Note: every value here is a machine-learned estimate of the named method's result; none was calculated or measured. Some random noise has been added.

ML-estimated r2SCAN+rVV10 interfacial work of separation for Zn(0001)/W-ended tungsten carbide-type WC(0001) with H at a coverage of 0.11 ML between film and substrate (remark: this method has passed no lab check, and failed one on pairs that react): about 2.7 J/m2.
What does ML-estimated HSE06 give for the complex binding energy (sum of the two neutral formation energies minus that of the neutral pair) of the Zn_Si substitutional defect next to a vacancy left by a missing Ge atom in SiGe (F-43m)? about 1.1 eV.
The ML-estimated HSE06 result for the complex binding energy (sum of the two neutral formation energies minus that of the neutral pair) of the nearest-neighbour configuration of a single Cu interstitial and interstitial Li in La2O3 (P-3m1) is 1.27 eV.
ML-estimated HSE06 puts the defect-pair binding energy for Sb at a site normally held by O next to Sn occupying one La site in hexagonal La2O3 (remark: all defects neutral) at 4.04 eV.
